# ML estimates for real and hypothetical materials (not simulated directly)

When Na<sub>4</sub>F<sub>3</sub> [F-43m] is calculated with ML-r2SCAN, the Θ<sub>D</sub> is 320 K.
We ran ML-r²SCAN+rVV10 on PdFe<sub>2</sub>S<sub>4</sub> [Cmm2] and found that its Θ<sub>D</sub> is 239 K.
We ran ML-r2SCAN on CuPd<sub>2</sub>La<sub>2</sub> [C2/m] and found that its Θ<sub>D</sub> is 165 K.
We ran ML-r2SCAN on Lu2CuNiPb2 [P-62m] and found that its Θ<sub>D</sub> is 238 K.
When Pt13Ga5 [C2/m] is calculated with ML-r2SCAN, the Θ<sub>D</sub> is 254 K.
We ran ML-r2SCAN on Au<sub>2</sub>PtIrCa<sub>4</sub> [P2/m] and found that its Θ<sub>D</sub> is 219 K.
We ran ML-r2SCAN on CoFe<sub>2</sub>Mn<sub>3</sub>Ta<sub>10</sub> [Pmmm] and found that its Θ<sub>D</sub> is 363 K.
When MnCuBi<sub>2</sub>O<sub>8</sub> [Cmmm] is calculated with ML-r2SCAN, the Θ<sub>D</sub> is 426 K.
We ran ML-r²SCAN+rVV10 on AuSr<sub>2</sub>P<sub>3</sub> [P2<sub>1</sub>/c] and found that its Θ<sub>D</sub> is 281 K.
We ran ML-r2SCAN on Ir<sub>3</sub>Rh<sub>3</sub>Mo<sub>2</sub> [Amm2] and found that its Θ<sub>D</sub> is 453 K.
When W<sub>2</sub>BaF<sub>8</sub> [Immm] is calculated with ML-r²SCAN+U, the Θ<sub>D</sub> is 243 K.
We ran ML-r2SCAN on CrBiSe<sub>3</sub> [Pnma] and found that its Θ<sub>D</sub> is 212 K.
When SrIn2ZnO5 [Pnma] is calculated with ML-r2SCAN, the Θ<sub>D</sub> is 418 K.
We ran ML-r2SCAN on In<sub>2</sub>ZrY [Pmmm] and found that its Θ<sub>D</sub> is 282 K.
When BScF6 [P-1] is calculated with ML-r2SCAN, the Θ<sub>D</sub> is 377 K.
When In<sub>3</sub>Pt<sub>2</sub>Sc<sub>2</sub> [C2/m] is calculated with ML-r2SCAN, the Θ<sub>D</sub> is 252 K.
When Ni<sub>3</sub>InNb<sub>3</sub>Mg<sub>8</sub> [P-3m1] is calculated with ML-r2SCAN, the Θ<sub>D</sub> is 383 K.
When YGaSb [Cmme] is calculated with ML-r2SCAN, the Θ<sub>D</sub> is 284 K.
We ran ML-r²SCAN+U on CrScF6 [R-3] and found that its Θ<sub>D</sub> is 418 K.
We ran ML-r2SCAN on Sr<sub>5</sub>Ag<sub>10</sub>Sn<sub>2</sub>Ge<sub>3</sub>Pt<sub>5</sub> [I4mm] and found that its Θ<sub>D</sub> is 195 K.
When SnBiSbO<sub>6</sub> [P312] is calculated with ML-r2SCAN, the Θ<sub>D</sub> is 418 K.
When Sr3AlO4F [Pnma] is calculated with ML-r2SCAN, the Θ<sub>D</sub> is 453 K.
When Pt<sub>3</sub>MoTi<sub>4</sub> [P4/mmm] is calculated with ML-r2SCAN, the Θ<sub>D</sub> is 282 K.
We ran ML-r2SCAN on FBiO<sub>3</sub> [Pccn] and found that its Θ<sub>D</sub> is 279 K.
We ran ML-r²SCAN+rVV10 on C<sub>5</sub>H<sub>5</sub>CuMn<sub>6</sub>O [P2<sub>1</sub>/c] and found that its Θ<sub>D</sub> is 517 K.
When Sn<sub>3</sub>TaZr<sub>8</sub>Ca<sub>2</sub> [Pmmn] is calculated with ML-r2SCAN, the Θ<sub>D</sub> is 279 K.
We ran ML-r2SCAN on Ga<sub>3</sub>NbLu<sub>2</sub> [P6<sub>3</sub>/mmc] and found that its Θ<sub>D</sub> is 330 K.
We ran ML-r²SCAN+U on Sc<sub>2</sub>Ni<sub>3</sub>O<sub>6</sub> [C2/m] and found that its Θ<sub>D</sub> is 632 K.
When CaZr2Al7Au2 [P4/mmm] is calculated with ML-r2SCAN, the Θ<sub>D</sub> is 388 K.
When Sc<sub>3</sub>Mg<sub>2</sub>LaS<sub>8</sub> [Fd-3m] is calculated with ML-r²SCAN+rVV10, the Θ<sub>D</sub> is 337 K.
When SrPtSi3 [I4mm] is calculated with ML-r2SCAN, the Θ<sub>D</sub> is 367 K.
When Sn<sub>3</sub>Ba<sub>3</sub>Li [C2/m] is calculated with ML-r²SCAN+rVV10, the Θ<sub>D</sub> is 194 K.